Properties predicted by machine learning for possibly hypothetical materials.

C4CoGa (space group P6_3/mmc), Va(Ga)⁰, Ga-rich
functional: ML-r2SCAN meta-GGA
defect formation enthalpy ΔHf: 0.65 eV